# A fitted model's guesses for known or invented materials (not simulated directly)

1. Sr<sub>0.5</sub>Pb<sub>0.5</sub>SnO<sub>3</sub>/strontium stannate heterostructure on a (001) LaGaO<sub>3</sub> substrate: an ML model of a dielectric-dependent hybrid + spin-orbit coupling (remark: this method failed a lab check) valence band discontinuity ΔE<sub>v</sub> (positive if higher in Sr<sub>0.5</sub>Pb<sub>0.5</sub>SnO<sub>3</sub>) 1.36 eV
2. SrZr<sub>0.25</sub>Sn<sub>0.75</sub>O<sub>3</sub>/strontium zirconate heterostructure on a (001) LSAT substrate: an ML model of a dielectric-dependent hybrid + spin-orbit coupling (remark: this method failed a lab check) valence band discontinuity ΔE<sub>v</sub> (positive if higher in SrZr<sub>0.25</sub>Sn<sub>0.75</sub>O<sub>3</sub>) -0.23 eV
3. lead metastannate/BaHf<sub>0.75</sub>Sn<sub>0.25</sub>O<sub>3</sub> heterostructure on a (001) SrSnO<sub>3</sub> substrate: an ML model of a dielectric-dependent hybrid + spin-orbit coupling (remark: this method failed a lab check) valence band discontinuity ΔE<sub>v</sub> (positive if higher in PbSnO<sub>3</sub>) 0.96 eV
4. β-Al<sub>0.75</sub>In<sub>0.25</sub>GaO<sub>3</sub>/β-Al<sub>1.25</sub>In<sub>0.5</sub>Ga<sub>0.25</sub>O<sub>3</sub> heterostructure on a (−201) β-Al<sub>0.75</sub>Ga<sub>1.25</sub>O<sub>3</sub> substrate: an ML model of a dielectric-dependent hybrid + spin-orbit coupling (remark: this method failed a lab check) valence band discontinuity ΔE<sub>v</sub> (positive if higher in β-Al<sub>0.75</sub>In<sub>0.25</sub>GaO<sub>3</sub>) -0.08 eV